Rough figures, taken from calculations and perturbed at random.

Density functional theory with approximate DFT-HSE06 puts the binding energy Eb (positive means attraction) for neutral pair from neutral constituents for B at a substitutional site paired with P at a substitutional site in diamond (carbon) at about 5.65 eV.
Note on Al-site Ge paired with Al-site La in alpha-alumina: binding energy Eb (positive means attraction) for Ge_{Al}¹⁻ + La_{Al}⁰ -> (Ge_{Al}–La_{Al})¹⁻ with approximate DFT-HSE06 is 0.60 eV.
With exchange and correlation described by approximate DFT-HSE06, the binding energy Eb (positive means attraction) for B_{Ga}⁰ + V_{Ga}⁰ -> (B_{Ga}–V_{Ga})⁰ for Ga-site B paired with the Ga vacancy in wurtzite gallium nitride (remark: B_Ga–v_Ga can rearrange into a lower defect) is 0.2 eV.
The approximate DFT-r2SCAN data give the relative energy E_rel at the silicon site in the 1st atomic plane of Si₀.₇₅Ge₀.₂₅ (main interface site taken as zero) for B in place of Ge or Si at the interface of Si0.75Ge0.25 on Si(110) (1.19×10¹⁴ per cm²) (remark: the alloy is an ordered stand-in) as about 0.0 eV.
For the migration barrier within the (0 0 1) plane for diffusion of interstitial H in bulk 2H-tungsten disulfide (1- charge state) (remark: r2SCAN's barrier changed by -0.10 eV from the smaller supercell to the larger, so it may not be converged in the cell's size), the approximate DFT-HSE06 value is about 0.67 eV.
Method: approximate PBE0; property: triple acceptor level (2-/3-) above Ev; structure: O-site F paired with the O vacancy in hexagonal lanthanum oxide; value: 4.76 eV.
